{"formula": "Pnma Ni2Si(100) on P61 In2Se3(10-10)", "xc": "ML-r2SCAN+rVV10", "remark": "this method failed a lab check", "interface separation energy [J m⁻²]": 1.55}
{"formula": "a-Ga₀.₈Hf₀.₂Se₁.₆/4H-SiC stack", "xc": "ML-r2SCAN with hybrid band edges", "remark": "a learned potential made the glass; this method failed a lab check", "electron barrier from 4H-SiC into Ga₀.₈Hf₀.₂Se₁.₆ [eV]": 0.39}
{"formula": "KNbO3/PbZrO3 on SrHf0.75Ti0.25O3(001)", "xc": "an ML model of a dielectric-dependent hybrid+SOC", "remark": "this method failed a lab check", "hole barrier from KNbO₃ into PbZrO₃ [eV]": -0.68}
{"formula": "CaGe on β-Ga2O3(-201)", "xc": "ML-r2SCAN with HSE06 band edges", "remark": "this method failed a lab check", "n-type Schottky barrier height [eV]": -0.28}
{"formula": "GdAsI₆", "sg": "C2, no. 5", "xc": "ML-r2SCAN+rVV10", "effective mass (holes) [m_e]": 1.52}
{"formula": "Ba₂Mg₃SnGe₄", "sg": "Cc, no. 9", "xc": "ML-r²SCAN", "plasma energy ħω_p [eV]": 2.03}
{"formula": "Pm-3m CsPbCl3(100) on I4/mmm K2HgO2(001)", "xc": "ML-r2SCAN+rVV10", "remark": "this method failed a lab check", "interface separation energy [J m⁻²]": 0.49}
{"formula": "La₉Zr₁₈IrO₄", "sg": "Pnnm, no. 58", "xc": "ML-r²SCAN", "intrinsic resistivity at 300 K [μΩ cm]": 170}